Estimates, from a fitted model

Columns: ML-estimated ε_0; ML-estimated bandgap [eV]; ML-estimated melting point [K]
MoSO4 | 9.3 2.70 681
Lu2Ge3O9 | 9.7 5.28 1840
MoO28Pr6Te2Ti6 | 32.7 3.20 1675
CuGeTeO6 | 10.7 2.84 1276
GdAg(TeO4)2 | 12.3 2.81 1285
RbLaS2O6 | 8.5 6.05 1124
Gd0.88Bi0.12FeO3 | 31.7 2.11 1917
Sc0.7Al0.1Fe2.04O4 | 19.8 1.87 1803
CPN3 | 5.8 4.94 702
Rb3YErAgSe5 | 10.8 2.32 1323
Ba2TaBiS6 | 51 1.31 1515
Na3Tl2I5 | 12.3 3.23 687
Ba2SmNb0.1Ta0.9Ce0.018O6.04 | 39.4 4.18 2683
GeLi2S3 [Cmc2_1, orthorhombic] | 7.6 3.28 1004
LiTl2I2Br | 18.7 2.82 624
Y2.4Gd0.6Fe5O12 | 19.4 1.98 1863
Hf0.81Y0.19O1.943 | 19.8 5.48 2532
NiBi2PbO6 | 34.4 1.39 1202
Na1.25Ag0.75MoO4 | 8.4 3.44 974
CoTeW2O9 | 18.1 2.85 1173
K2BaH4O8 | 7.5 4.27 725
Sr3Ta2NiO9 | 24.1 3.94 2392
Ca3Zr3Ge2O9 | 22.1 2.14 1979
Sr3LaV3O12 | 11.0 3.27 1629
Ba2DyNbCe0.0086La0.0094O6.04 | 41.2 3.78 2684
Sr0.99Ca0.01FeO2 [P4/mmm, tetragonal] | 15.8 1.59 1827
TbTiNbO6 [Pnma, orthorhombic] | 31.5 3.42 2012
Sr1.97Ca0.03MnO4 | 21.7 1.53 1903
LiPb4O4F | 20.3 3.01 1027
Ba2YbNbDy0.0018Sm0.0162O6.04 [I4/m] | 34.2 3.89 2513
EuTaBa2O6 | 36.1 3.83 2526
KOTiN | 16.9 2.08 1526